Surrogate-model predictions

| compound | method | remark | work of separation [J/m²] |
|---|---|---|---|
| P-3m1 CaI2(0001) with a P6/mmm YCu5(0001) overlayer | ML-r2SCAN+rVV10 | this method failed a lab check: work of separation | 0.3 |
| I41md NbAs(101) on Pnma CoB(001) | ML-r2SCAN+rVV10 | - | 3.4 |
| Fd-3m ZnRh2O4(110) with a P-4m2 AlInAs2(112) [zincblende (110)] overlayer | ML-r2SCAN+rVV10 | - | 2.8 |
| P21/m PbTi3O7(100) on I4/mmm Bi2O2Te(112) | ML-r2SCAN+rVV10 | - | 0.5 |
| P63/mmc Hf(0001) with a C2/m TiO(201) overlayer | ML-r2SCAN+rVV10 | - | 3.1 |
| Im-3m W(111) with an Im-3m Fe(110) overlayer | ML-r2SCAN+rVV10 | - | 4.8 |
| P6/mmm LaCu2(0001) with a Fddd TiSi2(001) overlayer | ML-r2SCAN+rVV10 | - | 3.3 |
| Pmmn TaNi3(001) with a Fm-3m PtSn2(110) overlayer | ML-r2SCAN+rVV10 | - | 2.7 |